| crystal | space group | case | theory | remark | ε(0/1-) − Ev [eV] |
|---|---|---|---|---|---|
| Tb3CuPtS7 | P63 | N on S's site | ML-r2SCAN with HSE06 band edges | further charges may be stable; 4f levels left out | 0.57 |